Neural-network predictions for known or invented materials.

Compound; Functional; Remark; Work of separation [J/m²]
Cd(0001)/tetragonal ZrO2(001) interface, lattice match 2; ML-r2SCAN+rVV10; this method failed a lab check; 0.5
Mg3Sb2(01-11)/BiNbO4(010) interface; ML-r2SCAN+rVV10; this method failed a lab check; 1.1
Sb2Te3(0001)/BaSe3(100) interface; ML-r2SCAN+rVV10; this method failed a lab check; 0.3
I4/mmm MoSi2(110) on Cmcm FeAl6(111); ML-r2SCAN+rVV10; this method failed a lab check; 2.9
CuAu3(110)/tetragonal HfO2(001) interface; ML-r2SCAN+rVV10; this method failed a lab check; 1.0
TiS3(001)/Zr3GeO8(101) interface; ML-r2SCAN+rVV10; this method failed a lab check; 0.5
Sb(0001)/RbTmS2(10-14) interface; ML-r2SCAN+rVV10; this method failed a lab check; 0.3
tetragonal YSi2(001)/BP(110) interface; ML-r2SCAN+rVV10; this method failed a lab check; 1.8
PtCoO2(0001)/ZrGe2(010) interface, lattice match 3; ML-r2SCAN+rVV10; this method failed a lab check; 5.8
InGaAs2(001) [zincblende (100)]/AgAlO2(10-10) interface; ML-r2SCAN+rVV10; this method failed a lab check; 0.7
HfB2(11-20)/MgTi2O5(001) interface; ML-r2SCAN+rVV10; this method failed a lab check; 2.3
IrO2(100)/NaLuS2(0001) interface, lattice match 2; ML-r2SCAN+rVV10; this method failed a lab check; 0.7
PbF2(110)/Ca4P2O(001) interface, lattice match 2; ML-r2SCAN+rVV10; this method failed a lab check; 1.2
Ag2BaSnSe4(010)/WS2(0001) interface; ML-r2SCAN+rVV10; this method failed a lab check; 0.2
Li3As(0001)/Ge(110) interface, lattice match 2; ML-r2SCAN+rVV10; this method failed a lab check; 0.9
Cs2Se3(010)/HfGeO4(103) interface; ML-r2SCAN+rVV10; this method failed a lab check; 0.9
KAuO2(011)/AlSb(110) interface; ML-r2SCAN+rVV10; this method failed a lab check; 1.2
Ta6S(100)/Bi2O2Se(103) interface; ML-r2SCAN+rVV10; this method failed a lab check; 2.9
P-3m1 PtTe2(0001) on P63mc InN(10-10); ML-r2SCAN+rVV10; this method failed a lab check; 0.8
KMgF3(100)/CuAl2(110) interface; ML-r2SCAN+rVV10; this method failed a lab check; 0.7
PrH2(110)/YNi2(100) interface; ML-r2SCAN+rVV10; this method failed a lab check; 2.1
hexagonal MoTe2(0001)/BAs(110) interface; ML-r2SCAN+rVV10; this method failed a lab check; 0.3
WS2(0001)/ScAlN2(010) [wurtzite (10-10)] interface; ML-r2SCAN+rVV10; this method failed a lab check; 0.7
CaBr2(010)/NaErS2(10-14) interface; ML-r2SCAN+rVV10; this method failed a lab check; 0.4
LaSe(100)/YF3(010) interface; ML-r2SCAN+rVV10; this method failed a lab check; 0.5
HfN(100)/B6P(10-11) interface; ML-r2SCAN+rVV10; this method failed a lab check; 2.6
TaAs(001)/LiF(100) interface; ML-r2SCAN+rVV10; this method failed a lab check; 0.6
Sr4As2O(001)/GaPO4(0001) interface, lattice match 2; ML-r2SCAN+rVV10; this method failed a lab check; 2.3
TiO2(110) [P4_2/mnm]/Sm2O2S(01-11) interface; ML-r2SCAN+rVV10; this method failed a lab check; 0.8
Mo2N(101)/Cu3Ge(001) interface; ML-r2SCAN+rVV10; this method failed a lab check; 3.7
Zn3P2(001)/MgPd(110) interface; ML-r2SCAN+rVV10; this method failed a lab check; 1.6
Mo2B(001)/Hf2S(0001) interface; ML-r2SCAN+rVV10; this method failed a lab check; 5.0